Within ML-r2SCAN+rVV10, the (10-12) facet of Rh2SnS (rhodium tin sulfide) [P-6m2] is found to have a surface energy of 1.31 J/m².

The (103) surface of Ca2B6O11 [P21/c] (from the bulk band edges) was studied in ML-DFT-r2SCAN, where its ionization potential equals 7.02 eV.

the CaZnF4(101) [I4_1/a]/Ag2ZnSnS4(001) [I-42m] interface was studied in ML-r2SCAN+rVV10 with HSE06 band edges, where its valence offset (film less substrate) equals -3.84 eV.

Within ML-r2SCAN+rVV10 with HSE06 band edges, a film of Zn(0001) on CaO(110) (rock salt structure) is found to have an electron barrier of 1.87 eV.

non-crystalline Tc0.4C0.38B0.22 (density 1.558 g/cm³) was studied in ML-DFT-r2SCAN (remark: a learned potential made the glass), where its static dielectric constant equals 13.9.

ScNa2Ti2NbO9 [Fmmm] was studied in ML-r2SCANh, where its electronic permittivity equals 4.95.

Within ML-r2SCAN+rVV10 with HSE06 band edges, the NaErS2(0001) [R-3m]/MgI2(0001) [P-3m1] interface (remark: 4f levels left out) is found to have a valence offset (film less substrate) of 2.89 eV.

Within ML-HSE06 with spin-orbit coupling, Ag2Ta3YGd2O13 [P-3m1] is found to have a predicted band gap of 4.08 eV.

Ga5Si (gallium silicide) [Cmmm] was studied in ML-DFT-r2SCAN, where its resistivity at 300 K equals 9.4 μΩ cm.

Cu(111) on MoSi2(001) (molybdenum disilicide structure) was studied in ML-r2SCAN+rVV10 (remark: this method failed a lab check), where its work of separation equals 3.31 J/m².

Within ML-r2SCAN+rVV10 with HSE06 band edges, a film of Ir(111) [Fm-3m] on MnO2(100) [P4_2/mnm] (remark: this method failed a lab check) is found to have an electron barrier of 0.34 eV.

non-crystalline lanthanum silicon strontium oxynitride (La0.54Si0.35Sr0.11O0.968N0.435) was studied in an ML model of a learned potential, where its density equals 5.10 g/cm³.

Within ML-RPBE, the (111) surface of TcIr3 [Pm-3m] is found to have an adsorption energy of H by RPBE of -0.38 eV.

Within ML-r2SCAN+rVV10, LaFeO3(100) [Pnma] on top of Si(111) [Fd-3m] (remark: this method failed a lab check) is found to have a work of separation of 2.19 J/m².

Within ML-r2SCAN+rVV10, NbN(100)/WSe2 monolayer is found to have a unrelaxed work of separation of 0.89 J/m².

Within ML-DFT-r2SCAN, Cu5MoO4 (copper molybdenum oxide) [C2/c] is found to have a bulk modulus of 110 GPa.